Estimates, from a fitted model

# ML-estimated lattice constant a [angstroms]; ML-estimated Young modulus [GPa]; ML-estimated shear modulus μ [gigapascals]
cubic Ce0.94Nd0.06B6 [#221], 4.18 280 117
tetragonal BaCo0.81Ni0.19S2 [#129], 5.90 67 25.7